Approximate values from a learned model for materials that may not exist (not first-principles results)

With ML-r2SCAN, we obtain for Tl3Y on top of a-Al2O3 (remark: a learned potential made the glass) a work of separation W_sep without relaxation of 1.10 J/m2.
With ML-r2SCAN+rVV10, we obtain for Sr4OBr6 in P63mc a bulk modulus K of 35.1 GPa.
With ML-r2SCAN+rVV10, we obtain for monolayer SnS2 on In(001) an ideal work of separation (unrelaxed) of 0.86 J/m2.
Calculations on Li on Al's site in Li3Cu2Al5S10 in P21 (in the growth that favours it most) with ML-r2SCAN with HSE06 band edges (remark: further charges may be stable) yield a defect formation energy E^f for a mid-gap Fermi level of 0.33 eV.
Calculations on O_i in Sr6HfO8 in No. 225 (under the most favorable growth conditions for the defect) with ML-r2SCAN with HSE06 band edges (remark: further charges may be stable) yield a defect formation energy E^f for a mid-gap Fermi level of 1.37 eV.
With ML-r2SCAN+rVV10, we obtain for BaMnSnS3 in No. 30 (remark: without LO-TO splitting) a highest-frequency Γ mode without LO–TO splitting of 336 1/cm.
With ML-r2SCAN with HSE06 band edges, we obtain for Pt_As in AgCu2AsS4 in No. 121 (remark: further charges may be stable) a (0/1-) defect level above the top of the valence band of 0.72 eV.
Calculations on a film of IrO2(100) (P42/mnm) on KCl(100) (Fm-3m) with ML-r2SCAN+rVV10 with HSE06 band edges (remark: this method failed a lab check) yield a φ_Bn of 2.82 eV.
Calculations on a-Zr14Hf11.3Si8O66.7 with ML-r2SCAN+rVV10 (remark: a learned potential made the glass) yield a formation energy of -3.49 eV atom⁻¹.
With ML-r2SCAN+rVV10, we obtain for amorphous Zr51Y46Ti3 oxide (remark: a learned potential made the glass) a density (d) of 5.32 g/cm3.
Calculations on Li_i in ordered Hf0.25Ti0.75O2 in No. 2 with ML-r2SCAN with HSE06 band edges (remark: further charges may be stable) yield a (1+/0) defect level above the top of the valence band of 3.53 eV.
With ML-HSE06, we obtain for CuSn9SeS3O6 in Immm a predicted band gap E_g of 0.00 eV.
Calculations on amorphous Si53Mg42Ti5 oxide with ML-r2SCAN (remark: a learned potential made the glass) yield a formation energy of -2.93 eV atom⁻¹.
Calculations on an isolated Ir solute atom in fcc Cu with ML-r2SCAN yield a solution enthalpy referenced to the pure solute element of 0.34 eV.
Calculations on a-LaSnSe (atomic ratio La:Sn:Se = 41:12:47) with ML-r2SCAN+rVV10 (remark: a learned potential made the glass) yield a density (d) of 5.97 g/cm3.
Calculations on Ge0.90625Sn0.09375/Ge0.96875Sn0.03125 (substrate: Si0.25Ge0.75(001)) with ML-HSE06+SOC (remark: this method failed a lab check) yield a valence-band offset (Ge0.90625Sn0.09375 minus Ge0.96875Sn0.03125) of 0.13 eV.
With ML-r2SCAN, we obtain for a RbLaCdS3(010) slab in No. 63 an ionization potential (IP) of 4.04 eV.
Calculations on Cs3Bi4 in No. 71 with ML-PBEsol yield an electron-phonon resistivity at 300 K of 104 μΩ cm.
With ML-r2SCAN+rVV10 with HSE06 band edges, we obtain for an AgI(110) (F-43m)/BAs(110) (F-43m) heterostructure a valence-band offset (AgI minus BAs) of -0.90 eV.
Calculations on a Bi2TeO6(110) (Cmce)/RbNdSe2(10-11) (R-3m) heterostructure with ML-r2SCAN+rVV10 with HSE06 band edges (remark: 4f levels left out) yield a valence-band offset (Bi2TeO6 minus RbNdSe2) of -1.73 eV.
With ML-r2SCAN, we obtain for V_O^{0} in PdRhO4 in No. 43 (oxygen chemical potential at its upper limit) an E_f of 1.84 eV.
With ML-r2SCAN, we obtain for PdSn2O6 in P42/mnm a shear modulus G of 92 GPa.
With ML-r2SCAN with HSE06 band edges, we obtain for Sn_N in Sn3N4 in No. 176 (remark: further charges may be stable) a (0/1-) defect level above the top of the valence band of 1.88 eV.
With ML-r2SCAN, we obtain for a FeMgCo2O4(010) slab in No. 11 a surface formation energy of 1.01 J/m2.
Calculations on In0.8125Ga0.1875As/In0.125Al0.6875Ga0.1875As0.5625Sb0.4375 (substrate: InP(001)) with ML-HSE06+SOC (remark: this method failed a lab check) yield a valence-band offset (In0.8125Ga0.1875As minus In0.125Al0.6875Ga0.1875As0.5625Sb0.4375) of 0.00 eV.
Calculations on CoGaAlO4 in No. 91 with ML-r2SCAN+U and HSE06 yield an ε(0) of 9.1.
Calculations on a film of NdGa2(0001) (P6/mmm) on ZnGa2O4(111) (Fd-3m) with ML-r2SCAN+rVV10 with HSE06 band edges (remark: this method failed a lab check; 4f levels left out) yield a φ_Bn of -0.13 eV.
With ML-r2SCAN, we obtain for V7In2P5O27 in No. 156 (remark: without LO-TO splitting) a highest-frequency Γ mode without LO–TO splitting of 1148 1/cm.
Calculations on interstitial Li in WO(P2O7) in C2/m with ML-DD-RSH-CAM (remark: further charges may be stable) yield a (1+/0) defect level above the top of the valence band of 3.85 eV.
Calculations on Rh2Ge on SiGe(001) with ML-r2SCAN with HSE06 band edges (remark: this method failed a lab check) yield a φ_Bn of 0.78 eV.
Calculations on TaO2(110) (P42/mnm) on SnO2(101) (P42/mnm) with ML-r2SCAN+rVV10 (remark: this method failed a lab check) yield a work of separation (WoS) of 2.71 J/m2.
With ML-r2SCAN, we obtain for Nb3Sb on amorphous ZrO2 (remark: a learned potential made the glass; this method failed a lab check) an effective work function of the metal on the dielectric of 4.05 eV.